Surrogate-model predictions for real and hypothetical materials (not simulated directly):

ML-r2SCAN with HSE06 band edges gives Br on the In site in BrInN2 (space group P3m1, #156) (in the growth that favours it most) (remark: further charges may be stable) a formation energy for E_F in the middle of the band gap of 3.3 eV. ML-r2SCAN meta-GGA gives the interface between ScTa and a-ZrO2 (remark: a learned potential made the glass; this method failed a lab check) a metal gate effective work function of 3.6 eV. ML-r2SCAN meta-GGA gives the NbCrN/O-terminated diamond(110) interface an interface energy of -4.1 J/m^2. ML-r2SCAN meta-GGA predicts that Mo3Al2Sr6F30 (space group I-4, #82) has a m_h* of 44 m_0. ML-r2SCAN meta-GGA gives amorphous Si0.8Y0.2Ox (remark: a learned potential made the glass) an estimated E_gap (incl. tail states) of 4.8 eV. ML-r2SCAN, quasi-harmonic to first order gives ZnGa2TiO6 (space group I212121) a r2SCAN-calculated average linear thermal expansivity at T = 300 K of 6 10⁻⁶/K. ML-r2SCAN meta-GGA gives the (010) surface of CuIn2Te3I (space group Cm) an ionization energy of 5.2 eV. ML-r2SCAN+rVV10 predicts that Zr2ScNaO6 (space group Pmc2_1, #26) has a static dielectric constant κ of 28. ML-r2SCAN+rVV10 gives Li2Pt(OH3)2(CO)6 (space group P-3m1, #164) a m_h* of 3.1 m_0. ML-r2SCAN meta-GGA predicts that Ca4Ag2PPt4Rh6 (space group P3m1, #156) has an estimated bandgap of 0.0 eV. ML-r2SCAN with HSE06's shift predicts that amorphous Ti53Nb34La8Si5 oxide (remark: a learned potential made the glass; this method failed a lab check) has an estimated Tauc-plot optical bandgap of 4.1 eV. ML-r2SCAN+rVV10 predicts that amorphous N0.56Ta0.44 (mass density 2.564 g cm⁻³) (remark: a learned potential made the glass) has a formation energy relative to the pure elements of -1.1 eV atom⁻¹. ML-r2SCAN+U gives the (31-1) surface plane of MoNdBa2S6 (space group C2/m, #12) (from the bulk band edges) (remark: 4f levels left out) an ionization energy of 5.2 eV. ML-HSE06+SOC gives the GaP/Al0.9375Ga0.0625As0.9375Sb0.0625 heterojunction, pseudomorphic on GaAs(001) (remark: this method failed a lab check) a conduction-band edge of Al0.9375Ga0.0625As0.9375Sb0.0625 above that of GaP of 0.1 eV. ML-r2SCAN+rVV10 gives amorphous Y0.52Sr0.32Si0.16Ox (remark: a learned potential made the glass) a Young's modulus of 81 GPa. ML-r2SCAN with HSE06's shift predicts that amorphous silicon boron lanthanum hafnium oxynitride (Si0.44B0.2La0.2Hf0.16O1.354N0.297) (remark: a learned potential made the glass; this method failed a lab check) has an estimated Tauc-plot optical bandgap of 5.0 eV. ML-r2SCAN+rVV10 gives amorphous As22Sb78 (remark: a learned potential made the glass) a Young's modulus of 31 GPa. ML-r2SCAN meta-GGA predicts that Ag2CsTeN3O11 (space group P2_1/m, #11) has a m_h* of 10 m_0. ML-r2SCAN+rVV10 gives C20H20AgF6N4P (space group I-4, #82) a formation energy per atom of -0.4 eV atom⁻¹. ML-HSE06+SOC gives In0.9375Ga0.0625As/In0.0625Al0.9375As on GaAs(110) (remark: this method failed a lab check) a conduction-band edge of In0.0625Al0.9375As above that of In0.9375Ga0.0625As of 0.7 eV. ML-r2SCAN with HSE06 band edges predicts that Mg on Zn's site in ZnAlAsS (space group R3m) (in the growth that favours it most) (remark: further charges may be stable) has a formation energy for E_F in the middle of the band gap of 0.4 eV. ML-r2SCAN meta-GGA predicts that the interface between FeNi and a-HfO2, with 7 O/nm² at the interface (remark: a learned potential made the glass) has an unrelaxed W_ad of 2.8 J/m^2. ML-r2SCAN meta-GGA gives YMg3Al2Ge2As6Pt6 (space group P-4m2, #115) a compression modulus of 118 GPa. ML-r2SCAN meta-GGA predicts that Bi in Ti at 850 K has a GB segregation free energy of -0.4 eV.